Formula  Space group  Case  Functional  Remark  Result
LiPbAt3  P3m1, trigonal  -  ML-r2SCAN  -  static dielectric constant 18.1
Li6Cu3Sb4Ru  P-4m2, tetragonal  (111)-oriented surface  ML-PBEsol  -  surface energy 0.72 J/m²
In0.0625Al0.625Ga0.3125Sb/MgS0.4375Te0.5625 on Al0.875Ga0.125Sb(110)  -  -  ML-HSE06 + SOC  this method failed a lab check  electron barrier from the first layer into the second -0.12 eV
KHoMo2O8  Pbcn, orthorhombic  at 300 K  ML-r2SCAN  -  isotopically pure lattice thermal conductivity 1.23 W/(m K)
Tb2S3  Pnma, orthorhombic  vanadium substitutional on Tb, in the growth that favours it most  ML-r2SCAN with HSE06 band edges  further charges may be stable  formation energy with Fermi level in mid gap 1.13 eV
Ni2GaF7  C2/c, monoclinic  -  ML-HSE06  -  electronic permittivity 2.35
Sr2Zr2Sc10Al9Ga  Amm2, orthorhombic  -  ML-r2SCAN  -  bulk modulus 68 GPa
Tl2Ge2O7  Fd-3m, cubic  -  ML-r2SCAN  -  formation energy -1.35 eV per atom
Sc5Ge3  P63/mcm  Sc and Ge on each other's sites, charge: 0  ML-r2SCAN  -  energy to exchange two nearby atoms 5.01 eV
InAs/InAlAs (In fraction 0.125) heterojunction (substrate: GaP(001))  -  -  ML-HSE06 + SOC  this method failed a lab check  electron barrier from the first layer into the second 0.55 eV
Ti9Pt2C8  R-3m, rhombohedral  (0001)-oriented surface  ML-r2SCAN  -  surface energy 1.07 J/m²
NbC(100)/ML WSi2N4 junction  -  -  ML-r2SCAN+rVV10  -  unrelaxed work of separation 0.43 J/m²
SiGe (Ge fraction 0.875)/SiGe (Ge fraction 0.53125) heterojunction (substrate: Si0.875Ge0.125(001))  -  -  ML-HSE06 + SOC  this method failed a lab check  electron barrier from the first layer into the second -0.14 eV
Y2Al4Ni2Rh3  R3m  (11-20) surface  ML-r2SCAN  -  surface energy 1.63 J/m²
a-Zr0.5Al0.25La0.25O0.82N0.62  -  -  ML-r2SCAN+rVV10  a learned potential made the glass  formation energy -2.67 eV/atom
Mg2Pd2In  P4/mbm  neutral Pd vacancy, Pd-rich  ML-r2SCAN  -  formation energy 1.32 eV
NdY2Mg4P6  I4/m, tetragonal  -  ML-rev-vdW-DF2  -  formation energy -1.04 eV per atom
InTiPt6  P4/mmm, tetragonal  (100)-oriented surface  ML-r2SCAN  -  work function 4.82 eV
Y4Nb8Sb2C3  Cmmm  -  ML-r2SCAN  -  bulk modulus 127 GPa
Li3ScAt6  C2/m  -  ML-r2SCAN+rVV10  -  shear modulus 9.1 GPa
CsSrBi  Pnma, orthorhombic  (010)-oriented surface  ML-r2SCAN  -  ionization potential 2.70 eV
SrSi2O5  Pnma, orthorhombic  Sr diffusion via vacancies, ion charge: 2, path: the easiest  ML-HSE06 on a learned potential's paths  -  migration barrier 1.83 eV
C  P63/mmc, hexagonal  dilute As_C  ML-r2SCAN+rVV10  -  heat of solution from its element 3.17 eV
IrGa3O6  P-31m, trigonal  -  ML-r2SCAN  -  formation energy -1.65 eV per atom